At the ML-r²SCAN level, Na2AuBi (Cmcm) shows an electron effective mass of 0.179 m_e. According to ML-r2SCAN+rVV10, Cs3Mn2H2F5 (Immm) has an electron effective mass of 1.62 m_e.